Rough figures, taken from calculations and perturbed at random

Formula  Space group  Case  Theory  Result
diamond cubic Si  Fd-3m  nearest-neighbor pair of a C atom at an interstitial site and P at a Si site  approximate HSE06  binding energy with pair and constituents neutral 0.74 eV
α-quartz SiO2  -  complex of carbon at an oxygen site and a hydrogen interstitial  approximate HSE06  association energy for C_O(0) + H_i(-1) → C_O–H_i(-1) 4.17 eV
wurtzite GaN  P63mc  Si on Ga's site next to Si on Ga's site  approximate HSE06  binding energy with pair and constituents neutral -0.42 eV